* crystalline Mo3HfC4–Al2O3 interface: ML-r²SCAN (remark: a learned potential made the glass; this method failed a lab check) effective workfunction Φ_eff 4.08 eV
* ZrMn–SiO2 interface: ML-r²SCAN (remark: a learned potential made the glass; this method failed a lab check) effective workfunction Φ_eff 3.57 eV